Machine-learning estimates, not calculations

| Compound | Functional | Remark | Work of separation W_sep [J m-2] |
|---|---|---|---|
| film of α-Al(100) on tetragonal RbN3(101) | ML-predicted r²SCAN+rVV10 | this method failed a lab check: work of separation | 0.4 |
| film of orthorhombic BaZnF4(010) on monoclinic SrBi2O4(100) | ML-predicted r²SCAN+rVV10 | - | 0.5 |